Rough figures, taken from calculations and perturbed at random

alpha-quartz SiO₂ in P3₂21, complex formed by fluorine on the oxygen site and carbon on the oxygen site by approximate HSE06 (remark: the host may rearrange around C_O–F_O(+3); C_O–F_O(+3) may not be converged) => complex binding energy ((C_O–F_O)••• formed from C_O•• + F_O•, isolated defects minus complex) -1.19 eV
monoclinic HfO₂ in P2₁/c, complex formed by silicon on the hafnium site and lutetium on the hafnium site by approximate HSE06 => complex binding energy ((Lu_Hf–Si_Hf)′ formed from Lu_Hf′ + Si_Hf×, isolated defects minus complex) 0.64 eV